Crystal	Symmetry	System	Method	Remark	Result
Dy4Ag6MnS10	P-1	-	ML-r2SCAN	without LO-TO splitting	maximum zone-center phonon frequency (no LO-TO splitting) 313 1/cm
Zr2SnSi3	C2221	(051) surface	ML-r2SCAN	-	work function φ 4.03 eV
Sb₂SeSi₂	R3m, rhombohedral	-	ML-r2SCAN+rVV10	without LO-TO splitting	maximum zone-center phonon frequency (no LO-TO splitting) 414 1/cm
Na(110)/LaPO₄(010)	-	-	ML-r2SCAN+rVV10 with HSE06 band edges	-	Schottky barrier height for electrons 1.94 eV
BiLa₂Pt₉	P4/mmm, tetragonal	-	ML-r2SCAN	-	formation energy per atom -0.65 eV atom⁻¹
ClF₂₇Ge₄La₄O₃	P1, triclinic	-	ML-r2SCAN+rVV10	-	bulk modulus 37.7 GPa
face-centered cubic platinum	-	dilute Mo impurity	ML-r2SCAN	-	heat of solution with respect to the pure elemental solute -1.81 eV
trigonal BaMg₂Bi₂(0001) on a rhombohedral MgB₉N(101̄1) substrate	-	-	ML-r2SCAN+rVV10 with HSE06 band edges	-	valence band step from MgB₉N to BaMg₂Bi₂ 1.05 eV
Cr(110)/SnO₂(100)	-	-	ML-r2SCAN+rVV10 with HSE06 band edges	-	Schottky barrier height for electrons -0.54 eV
amorphous Se-Si (22 at.% Si, balance Se)	-	-	an ML model of a learned potential	-	volumetric mass density 3.39 g/cc
Gd12Ti2Sb3Te12	I4/mmm	-	ML-PBEsol+SOC	-	electron-phonon resistivity at 300 K 62 micro-ohm cm
CaSnHf2N4	P63	-	ML-r2SCAN	-	shear modulus 74 GPa